Predictions of a model fitted to DFT for materials that may not exist

monoclinic ordered Bi2Te0.5S2.5 [C2/m, No. 12] | ML-r2SCAN and r2SCAN+rVV10 | electronic permittivity: 17.9
tetragonal In8Ag4Ca [I4/mmm, No. 139] | ML-DFT-r2SCAN | plasma frequency: 5.27 eV
orthorhombic Cd3Cs2Se4 [Ibam, No. 72] | ML-DD-RSH-CAM with spin-orbit coupling | predicted band gap: 3.34 eV
hexagonal In3BC3 [P63cm, No. 185] | ML-DFT-r2SCAN | shear modulus: 47.6 GPa
amorphous Mg0.7Ga0.3O1.15 on 4H-SiC | ML-r2SCAN with hybrid band edges (remark: a learned potential made the glass; this method failed a lab check) | electron barrier: -0.47 eV
K0.5Ag0.5Nb0.75Sb0.25O3/SrHfxSn1−xO3 (x = 0.25) heterostructure on BiAl0.25Sc0.75O3(001) | an ML model of a dielectric-dependent hybrid + spin-orbit coupling (remark: this method failed a lab check) | hole barrier from the first layer into the second: 0.81 eV
Fm-3m Al(110) on Fm-3m Au(111) | ML-r2SCAN+rVV10 (remark: this method failed a lab check) | work of separation: 2.52 J/m²
ScSiBi10P2 [Cmcm] | ML-r2SCAN+rVV10 | plasma frequency: 3.50 eV
amorphous Sn66Se34 oxide | ML-DFT-r2SCAN (remark: a learned potential made the glass) | static dielectric constant: 12.4
LiZr6Ag2P9O36 [Cm] | ML-DFT-r2SCAN | formation energy: -2.79 eV/atom
CsCl-type YbPd(110)/hexagonal Al5C3N(0001) contact | ML-r2SCAN+rVV10 with HSE06 band edges (remark: this method failed a lab check) | electron barrier: 0.54 eV
a-Ga40Se29Te31 | ML-DFT-r2SCAN (remark: a learned potential made the glass) | static dielectric constant: 14.2